Machine-learning estimates, not calculations

## fcc Pd (100) on top of tetragonal AgYTe$_2$ (100)
surrogate r2SCAN+rVV10 results
remark: this method failed a lab check: work of separation
separation work: 2.36 J m-2